Compound	Space group	Case	Functional	Remark	Result
cubic C4CoIn4Ti2	F-43m, no. 216	-	ML-r²SCAN	-	intraband plasma frequency 2.4 eV
trigonal CeNa2S4Sr	P3m1, no. 156	V_{Na} defect	ML-DD-RSH-CAM	further charges may be stable	(0/-) level relative to the valence band maximum 0.8 eV
HfPb/a-HfSiO4 interface	-	-	ML-r²SCAN	a learned potential made the glass	unrelaxed Wad 0.5 J m⁻²
hexagonal InN (11-20) on orthorhombic CsS (011)	-	-	ML-r²SCAN+rVV10	this method failed a lab check	work of separation per unit area 0.6 J m⁻²
orthorhombic As2F6Mg3O6Sb2	Fmm2, no. 42	-	ML-HSE	-	predicted bandgap 4.9 eV
PdSi on AlGaN2(000-1)	-	-	ML-r²SCAN	-	interfacial energy 1.3 J m⁻²
SrMoO4 (001) with a TiAl (101) overlayer	-	-	ML-r²SCAN+rVV10 with HSE06 band edges	-	φBn 0.6 eV
CuTe/AlGaAs2 (110) interface	-	-	ML-r²SCAN with HSE06 band edges	this method failed a lab check	φBn 1.1 eV